Machine-learning estimates, not calculations

ML-predicted r2SCAN+rVV10 gives the La(001)–KTaO3(110) interface (remark: this method failed a lab check: a work of adhesion's change between two substrates) an interface separation energy of 1.74 J/m2.

ML-predicted r2SCAN+rVV10 gives Pmn21 WTe2(001) on Pm-3m YZn(100) a work of separation per unit area of 1.58 J/m2.